Learned estimates of DFT results for real and hypothetical materials (not calculations):

Formula; Space group; Method; Remark; Result
Mg6InGa; P-6m2, hexagonal; ML-r²SCAN; -; hydrostatic bulk modulus 46 GPa
La8PtN4; P-3, trigonal; ML-r2SCAN+rVV10; -; interband ε2 (3 eV) 6.05
Pm-3m LuPd(111) on P-3m1 HfS2(0001); -; ML-r2SCAN+rVV10 with HSE06 band edges; this method failed a lab check; hole barrier 1.57 eV
ZrMn2As4; P42/mnm, tetragonal; ML-r²SCAN; -; lowest plasma frequency 2.13 eV
Cs3TiSe8; I-42m; ML-r2SCAN+SOC; -; valence spin splitting 0.17 meV
Sc3Cr2Ir; P-3m1; ML-r²SCAN; -; longitudinal sound speed 5.02 km/s
AgInBi2Te6; P2/c; ML-HSE06+D3; -; net moment 0.000 μB/atom
CuMo20Ir3; Cmcm, orthorhombic; ML-r²SCAN; -; largest atomic moment 0.365 μB